Output of a DFT surrogate for materials that may not exist (not first-principles results).

Q: What does ML-r2SCAN meta-GGA give for Cu2GdNaP2 (P-3m1, trigonal)?
A: The estimated bandgap energy is 0.00 eV.

Task: estimate the ML-r2SCAN meta-GGA result for Co2MgSc3 (P4/mmm, tetragonal).
Answer: estimated bandgap energy 0.00 eV

Q: What does ML-r2SCAN meta-GGA give for Fe3Ir13 (Amm2, orthorhombic)?
A: The estimated bandgap energy is 0.00 eV.

Q: What does ML-r2SCAN+rVV10 give for SSe2Ta (Cmcm, orthorhombic)?
A: The estimated bandgap energy is 0.00 eV.

Q: What does ML-r2SCAN+U give for LaYBr6 (P-6)?
A: The estimated bandgap energy is 3.45 eV.

Task: estimate the ML-r2SCAN+rVV10 result for Cu2Te3Tl (P-3m1, trigonal).
Answer: estimated bandgap energy 0.00 eV

Task: estimate the ML-r2SCAN meta-GGA result for Bi2Ca5Pt4Sm5 (I4/mcm, tetragonal) (remark: 4f levels left out).
Answer: estimated bandgap energy 0.00 eV

Task: estimate the ML-r2SCANh result for CaGe3O12Ti4 (R-3, rhombohedral).
Answer: estimated bandgap energy 2.38 eV